Properties predicted by machine learning for possibly hypothetical materials (not simulated directly):

[ML-r2SCAN+rVV10] glassy Ge30In15S16Se39 (remark: a learned potential made the glass): elastic modulus (E) = 31.2 GPa
[ML-r2SCAN+rVV10] amorphous Si80B20 oxynitride with 20% N (remark: a learned potential made the glass): elastic modulus (E) = 81 GPa
[ML-DFT-r2SCAN] amorphous W50Si42Zn8 (remark: a learned potential made the glass; the modulus is about 15% above a fully relaxed glass's): elastic modulus (E) = 203 GPa
[ML-r2SCAN+rVV10] glassy Zr0.46Ti0.42Nb0.12O2.06 (remark: a learned potential made the glass): elastic modulus (E) = 125 GPa
[ML-r2SCAN+rVV10] amorphous Y43Sc38Si19 oxynitride with 54% N (remark: a learned potential made the glass): elastic modulus (E) = 128 GPa
[ML-DFT-r2SCAN] melt-quenched amorphous B5Fe80P6W9 (remark: a learned potential made the glass; the modulus is about 15% above a fully relaxed glass's): elastic modulus (E) = 154 GPa
[ML-r2SCAN+rVV10] glassy In0.65Zn0.24Sn0.11O1.435 (remark: a learned potential made the glass): elastic modulus (E) = 108 GPa
[ML-r2SCAN+rVV10] glassy Ga0.48In0.32Zn0.12Al0.08O1.44 (remark: a learned potential made the glass): elastic modulus (E) = 110 GPa
[ML-r2SCAN+rVV10] amorphous Sb21Te55S24 (remark: a learned potential made the glass): elastic modulus (E) = 20.0 GPa
[ML-r2SCAN+rVV10] glassy Ag14Se17Te69 (remark: a learned potential made the glass): elastic modulus (E) = 25.1 GPa
[ML-r2SCAN+rVV10] glassy Zr0.81Nb0.12La0.07O2.025 (remark: a learned potential made the glass): elastic modulus (E) = 128 GPa
[ML-r2SCAN+rVV10] amorphous S59B21Al20 oxynitride with 49% N (remark: a learned potential made the glass): elastic modulus (E) = 92 GPa
[ML-r2SCAN+rVV10] glassy Zn0.67Ta0.33O1.495 (remark: a learned potential made the glass): elastic modulus (E) = 91 GPa
[ML-r2SCAN+rVV10] glassy Nb0.52Bi0.48O2.02 (remark: a learned potential made the glass): elastic modulus (E) = 59 GPa
[ML-r2SCAN+rVV10] glassy Al0.48Sn0.42Zr0.07Zn0.03O1.73 (remark: a learned potential made the glass): elastic modulus (E) = 146 GPa
[ML-r2SCAN+rVV10] glassy La0.79Bi0.21O1.5 (remark: a learned potential made the glass): elastic modulus (E) = 65 GPa
[ML-r2SCAN+rVV10] glassy Mg0.3Zr0.26Al0.23Sr0.21O1.375 (remark: a learned potential made the glass): elastic modulus (E) = 104 GPa
[ML-DFT-r2SCAN] melt-quenched amorphous Mo64Nb9Ni27 (remark: a learned potential made the glass; the modulus is about 15% above a fully relaxed glass's): elastic modulus (E) = 162 GPa
[ML-DFT-r2SCAN] melt-quenched amorphous Pt68W32 (remark: a learned potential made the glass; the modulus is about 15% above a fully relaxed glass's): elastic modulus (E) = 155 GPa
[ML-DFT-r2SCAN] melt-quenched amorphous C6Fe86Ta8 (remark: a learned potential made the glass; the modulus is about 15% above a fully relaxed glass's): elastic modulus (E) = 150 GPa
[ML-r2SCAN+rVV10] glassy Ge16Se53Te31 (remark: a learned potential made the glass): elastic modulus (E) = 15.6 GPa
[ML-r2SCAN+rVV10] glassy Ge11P9Se80 (remark: a learned potential made the glass): elastic modulus (E) = 13.2 GPa
[ML-r2SCAN+rVV10] glassy Mg0.58Sn0.42O1.42 (remark: a learned potential made the glass): elastic modulus (E) = 132 GPa
[ML-r2SCAN+rVV10] glassy Bi0.58Sc0.42OxNy (N/(N+O) = 0.47) (remark: a learned potential made the glass): elastic modulus (E) = 71 GPa